Surrogate-model predictions

At the surrogate DFT-HSE06 level, a complex of interstitial vanadium and Zr incorporated on the Hf sublattice in monoclinic hafnium oxide shows an association energy for Fermi level at the conduction band minimum (energy cost of separating the pair) of 0.17 eV.